Estimated by a model fitted to DFT

Calculations on an O atom occupying a N lattice site adjacent to a Cl atom occupying a N lattice site in AlN with ML-predicted hybrid DFT (HSE06) yield a binding energy (positive if they attract) (Cl_N(0) + O_N(-1) → Cl_N–O_N(-1)) of 0.89 eV.
With ML-predicted hybrid DFT (HSE06), we obtain for Cu in an interstitial position adjacent to a B atom occupying a Si lattice site in alpha-quartz SiO2 a binding energy (positive if they attract) (B_Si(0) + Cu_i(+1) → B_Si–Cu_i(+1)) of 2.52 eV.
With ML-predicted hybrid DFT (HSE06), we obtain for a Sn atom occupying a La lattice site adjacent to a P atom occupying an O lattice site in hexagonal La2O3 in P-3m1 a binding energy (positive if they attract) (Fermi level at mid-gap) of 1.56 eV.
Calculations on a P atom occupying an O lattice site adjacent to a Lu atom occupying a Hf lattice site in polar orthorhombic HfO2 in Pca21 with estimated hybrid DFT (HSE06) yield a binding energy (positive if they attract) (Lu_Hf(-1) + P_O(-1) → Lu_Hf–P_O(-2)) of -0.25 eV.
Calculations on P on N's site next to interstitial Na in h-BN in P63/mmc with ML-hybrid DFT (HSE06) yield a binding energy (positive if they attract) (between neutral defects) of 0.8 eV.
Calculations on F in an interstitial position adjacent to substitutional Ag in Si with surrogate hybrid DFT (HSE06) yield a binding energy (positive if they attract) (between neutral defects) of 1.47 eV.
With ML-predicted hybrid DFT (HSE06), we obtain for Li in an interstitial position adjacent to a Ga-on-O antisite defect in monoclinic Ga2O3 a binding energy (positive if they attract) (between neutral defects) of 1.68 eV.
With ML-hybrid DFT (HSE06), we obtain for interstitial C adjacent to substitutional Ga in cubic diamond (C) a binding energy (positive if they attract) (Ga_C(-1) + C_i(-1) → Ga_C–C_i(-2)) of 1.45 eV.
With ML-estimated hybrid DFT (HSE06), we obtain for Li in an interstitial position adjacent to a N atom occupying a S lattice site in molybdenite (MoS2) in P63/mmc a binding energy (positive if they attract) (Fermi level at mid-gap) of 0.88 eV.
With ML-hybrid DFT (HSE06), we obtain for Mg on Ga's site next to interstitial vanadium (V, which isn't a vacancy) in zinc-blende GaAs in F-43m a binding energy (positive if they attract) (between neutral defects) of 1.69 eV.
With ML-predicted hybrid DFT (HSE06), we obtain for a Li atom occupying an Al lattice site adjacent to a Ga atom occupying an Al lattice site in α-Al2O3 in R-3c a binding energy (positive if they attract) (between neutral defects) of 0.09 eV.
Calculations on a Sc atom occupying a Zr lattice site adjacent to an I atom occupying an O lattice site in monoclinic ZrO2 in P21/c with ML-predicted hybrid DFT (HSE06) yield a binding energy (positive if they attract) (Fermi level at mid-gap) of 0.75 eV.
With ML-estimated hybrid DFT (HSE06), we obtain for Lu on Hf's site next to interstitial Li in HfZrO4 in Pc (an ordered alloy) a binding energy (positive if they attract) (Lu_Hf(0) + Li_i(+1) → Lu_Hf–Li_i(+1)) of 0.1 eV.
Calculations on Cr in an interstitial position adjacent to an In atom occupying a Ga lattice site in GaN with surrogate hybrid DFT (HSE06) yield a binding energy (positive if they attract) (Fermi level at the conduction band's bottom) of 0.13 eV.
Calculations on a Ge atom occupying a Sn lattice site adjacent to a F atom occupying an O lattice site in tetragonal SnO with ML-hybrid DFT (HSE06) yield a binding energy (positive if they attract) (between neutral defects) of 0 eV.
Calculations on Li in an interstitial position adjacent to Li in an interstitial position in zincblende Si0.5Ge0.5 in F-43m (compositionally ordered alloy) with ML-estimated hybrid DFT (HSE06) yield a binding energy (positive if they attract) (Fermi level at the valence band's top) of -0.27 eV.
With ML-hybrid DFT (HSE06), we obtain for a La atom occupying a Si lattice site adjacent to a Ge atom occupying a Si lattice site in beta-Si3N4 a binding energy (positive if they attract) (Fermi level at the valence band's top) of 0.21 eV.
With ML-predicted hybrid DFT (HSE06), we obtain for an O atom occupying a C lattice site adjacent to a Cr atom occupying a C lattice site in 4H-SiC a binding energy (positive if they attract) (between neutral defects) of 1.23 eV.
Calculations on an Al atom occupying a Ge lattice site adjacent to an Ag atom occupying a Ge lattice site in α-quartz GeO2 with ML-hybrid DFT (HSE06) yield a binding energy (positive if they attract) (Fermi level at the host's own trapped hole's level) of 0.63 eV.
With ML-hybrid DFT (HSE06), we obtain for a Li atom occupying a Zn lattice site adjacent to a C atom occupying an O lattice site in ZnO a binding energy (positive if they attract) (C_O(+4) + Li_Zn(0) + h⁺ → C_O–Li_Zn(+5)) of 4.02 eV.
Calculations on an O vacancy adjacent to a Si atom occupying an O lattice site in cubic In2O3 with ML-hybrid DFT (HSE06) yield a binding energy (positive if they attract) (Si_O(+2) + v_O(+2) → Si_O–v_O(+4)) of -0.35 eV.
Calculations on Sb on Ge's site next to interstitial Ni in diamond-cubic Ge in Fd-3m with estimated hybrid DFT (HSE06) yield a binding energy (positive if they attract) (Fermi level at the valence band's top) of -0.07 eV.
Calculations on a Nb atom occupying a Si lattice site adjacent to an In atom occupying a Hf lattice site in HfSiO4 in I41/amd with ML-estimated hybrid DFT (HSE06) yield a binding energy (positive if they attract) (In_Hf(-1) + Nb_Si(0) → In_Hf–Nb_Si(-1)) of 0.21 eV.
With ML-estimated hybrid DFT (HSE06), we obtain for an O vacancy adjacent to a Cl atom occupying an O lattice site in C-type Y2O3 a binding energy (positive if they attract) (Cl_O(+1) + v_O(+1) → Cl_O–v_O(+2)) of 0.02 eV.